Machine-learning estimates for possibly hypothetical materials (not first-principles results):

Formula & Symmetry & Functional & Remark & Predicted a$_{V}$ (lowest direct gap) [eV] \\
\hline
C10H16NiO10 & P-1 & ML-r2SCAN+U+rVV10 & - & 2.2 \\
ScLuF6 & R-3 & ML-r2SCAN meta-GGA & - & -1.2 \\
Ge8H2Pd2O6 & R-3 & ML-r2SCAN+rVV10 & - & 2.1 \\
PbS$_{3}$ & P2$_{1}$/m & ML-r2SCAN+rVV10 & - & 2.2 \\
V$_{2}$Ag$_{2}$H$_{18}$C$_{18}$O$_{5}$ & P4/mmm & ML-r2SCAN+rVV10 & - & 1.1 \\
TlPrV$_{2}$O$_{8}$ & P4/nnc & ML-r2SCAN meta-GGA & 4f levels left out & -2.9 \\
C7H19CoN12 & P21 & ML-r2SCAN+rVV10 & - & 0.1 \\
Cr$_{3}$SiNi$_{2}$Sn$_{6}$F$_{26}$ & C2/m & ML-r2SCAN+U & - & 1.4 \\